| formula | symmetry | theory | bulk modulus [GPa] |
|---|---|---|---|
| CeAmV4Bi4O16 | I-4m2 | ML-r2SCAN+U | 133 |
| hexagonal La2Rh2Te | P6_3/mmc, hexagonal | ML-r2SCAN+rVV10 | 86 |
| orthorhombic Ba2NbOS3 | Immm, orthorhombic | ML-DFT-r2SCAN | 72 |
| orthorhombic bismuthyl nitrate | Ibca, orthorhombic | ML-DFT-r2SCAN | 53 |